Machine-learning estimates, not calculations

Task: estimate the ML-predicted r2SCAN+rVV10 result for Fm-3m YH2(111) on R-3m CdCl2(0001) (remark: this method failed a lab check: work of separation).
Answer: work of interfacial separation 0.6 J m-2

Q: What does ML-predicted r2SCAN+rVV10 give for a PrOI (001)/ZrSiO₄ (110) junction?
A: The work of interfacial separation is 0.3 J m-2.

Q: What does ML-predicted r2SCAN+rVV10 give for a film of CoAl (110) on rock salt-type KBr (001) (remark: this method failed a lab check: a work of adhesion's change between two substrates)?
A: The work of separation (WoS) is 0.3 J m-2.

Task: estimate the ML-predicted r2SCAN+rVV10 result for a SrPd₅ (0001)/IrO₂ (110) junction.
Answer: work of interfacial separation 2.4 J m-2

Task: estimate the ML-predicted r2SCAN+rVV10 result for F-43m InSb(111)A on R-3m KLaTe2(0001).
Answer: work of interfacial separation 0.4 J m-2

Task: estimate the ML-predicted r2SCAN+rVV10 result for an AuBr (001)/InGaO₃ (112̄0) junction.
Answer: work of interfacial separation 0.3 J m-2

Q: What does ML-predicted r2SCAN+rVV10 give for an Ag₂SeO₄ (001)/AlGaN₂ (010) [wurtzite (10-10)] junction?
A: The work of interfacial separation is 1.7 J m-2.

Q: What does ML-predicted r2SCAN+rVV10 give for a V₃Sb (110)/AlGaAs₂ (112) [zincblende (110)] junction (remark: this method failed a lab check: work of separation)?
A: The work of interfacial separation is 3.5 J m-2.

Task: estimate the ML-predicted r2SCAN+rVV10 result for a TaS₂ (0001)/YNi₂ (111) junction.
Answer: work of interfacial separation 2.8 J m-2

Task: estimate the ML-predicted r2SCAN+rVV10 result for an YZn (110)/Hf₃Si₂ (110) junction.
Answer: work of interfacial separation 3.5 J m-2

Q: What does ML-predicted r2SCAN+rVV10 give for a 1T'-MoTe₂ (001)/BaMg₂Bi₂ (101̄1) junction (remark: this method failed a lab check: work of separation)?
A: The work of interfacial separation is 0.4 J m-2.

Task: estimate the ML-predicted r2SCAN+rVV10 result for a Cs₂PbCl₆ (110)/Ca₂Si (011) junction.
Answer: work of interfacial separation 2 J m-2

Q: What does ML-predicted r2SCAN+rVV10 give for a BeS (110)/AgAlTe₂ (101) junction?
A: The work of interfacial separation is 0.3 J m-2.

Task: estimate the ML-predicted r2SCAN+rVV10 result for a MoP (101̄0)/SiC₂N₄ (110) junction (remark: this method failed a lab check: work of separation).
Answer: work of interfacial separation 0.5 J m-2

Task: estimate the ML-predicted r2SCAN+rVV10 result for a Cr (100)/Ge (111) junction (remark: this method failed a lab check: work of separation).
Answer: work of interfacial separation 2.4 J m-2

Task: estimate the ML-predicted r2SCAN+rVV10 result for a ThSe (100)/Ti₃Al (101̄0) junction.
Answer: work of interfacial separation 2.2 J m-2

Q: What does ML-predicted r2SCAN+rVV10 give for P63/mmc Pt2B(0001) on P63/mmc WB2(10-12)?
A: The work of interfacial separation is 3.7 J m-2.

Q: What does ML-predicted r2SCAN+rVV10 give for a BaAu₂O₄ (100)/AlN (101̄0) junction?
A: The work of interfacial separation is 2.9 J m-2.

Q: What does ML-predicted r2SCAN+rVV10 give for Pd(001) on TaN(110) (rock salt structure) (remark: this method has passed no lab check, and failed one on pairs that react)?
A: The work of separation (WoS) is 4.1 J m-2.

Q: What does ML-predicted r2SCAN+rVV10 give for Pnma MoGe2(001) on Fm-3m CsH(110) (remark: this method failed a lab check: work of separation)?
A: The work of interfacial separation is 1.3 J m-2.

Q: What does ML-predicted r2SCAN+rVV10 give for Cu3Au(111) on Ti5Si3(10−10) (Mn5Si3 structure) (remark: this method has passed no lab check, and failed one on pairs that react)?
A: The work of separation (WoS) is 3.2 J m-2.

Task: estimate the ML-predicted r2SCAN+rVV10 result for Pnma IrSi(010) on I-42d CuInS2(101) (remark: this method failed a lab check: work of separation).
Answer: work of interfacial separation 1.8 J m-2

Task: estimate the ML-predicted r2SCAN+rVV10 result for a CaZn₂P₂ (101̄1)/KO (110) junction.
Answer: work of interfacial separation 0.8 J m-2

Q: What does ML-predicted r2SCAN+rVV10 give for AgMg(110) on RuO2(101) (rutile structure) (remark: this method has passed no lab check, and failed one on pairs that react)?
A: The work of separation (WoS) is 2.5 J m-2.